{"compound": "monoclinic PdS8Ti4", "space_group": "C2/m", "method": "ML-r²SCAN", "ω_p [eV]": 1.65}
{"compound": "orthorhombic CaFeGe2Ti2", "space_group": "Fdd2", "method": "ML-r²SCAN", "ω_p [eV]": 1.53}
{"compound": "monoclinic BiOSbTe2", "space_group": "C2/m", "method": "ML-HSE06+D3", "static dielectric constant": 74}
{"compound": "Ni (100)/1L h-BN", "method": "ML-r2SCAN+rVV10", "unrelaxed separation energy per unit area [J/m²]": 0.83}
{"compound": "Fm-3m Rb2S(111) on Pm-3m SrTiO3(110)", "method": "ML-r2SCAN+rVV10", "remark": "this method failed a lab check", "W_sep [J/m²]": 0.29}
{"compound": "YCo2B4", "space_group": "Immm", "system": "(011) surface", "method": "ML-r²SCAN", "E_surf [J/m²]": 2.51}
{"compound": "Nb6V7In2Ge6", "space_group": "C2/m", "method": "ML-r²SCAN", "electrical resistivity at 300 K [micro-ohm cm]": 118}
{"compound": "orthorhombic ordered GeTe0.5S0.5", "space_group": "Pmc2_1", "system": "(013) slab", "method": "ML-r2SCAN+D4", "E_surf [J/m²]": 0.24}